Approximate values from a learned model for materials that may not exist (not calculations):

Calculations on WFe2Si6 in C222 with ML-r²SCAN yield a ΔE_f of -0.20 eV/atom.
With ML-r²SCAN, we obtain for rhombohedral CoRh₃Be₈ in No. 160 a ΔE_f of -0.49 eV/atom.
Calculations on monoclinic LaTh₂Ru₃ in No. 13 with ML-r²SCAN yield a ΔE_f of -0.40 eV/atom.
Calculations on monoclinic RbTlBiF₆ in No. 14 with ML-r²SCAN yield a ΔE_f of -2.48 eV/atom.
Calculations on Sc2Co2Cu in P4/mbm with ML-r²SCAN yield a ΔE_f of -0.16 eV/atom.
With ML-r²SCAN, we obtain for Al11Ru4 in Fm-3m a ΔE_f of -0.51 eV/atom.
With ML-r²SCAN, we obtain for La5CoAu2N in Cmc21 a ΔE_f of -0.73 eV/atom.
With ML-r2SCANh, we obtain for triclinic LiBa₄YIr₂O₁₂ in No. 1 a ΔE_f of -2.33 eV/atom.